Estimates, from a fitted model

For each compound: ML-estimated index of refraction; ML-estimated room-temperature thermal conductivity [W/mK]
CaMg2MoN4 | 2.28, 6.1
Rb2ZnSiO4 | 1.64, 1.71
monoclinic Mg2.89Fe0.11P2O8 [P21/c] | 1.54, 3.79
NaLaP4O12 [P21/c] | 1.61, 2.32
(OH4)2NiCl6 | 1.63, 1.61
TbGa2IO4 | 2.05, 2.87
CdCu2I4 | 2.27, 0.93
Rb9Zr2P2N9 | 2.01, 1.10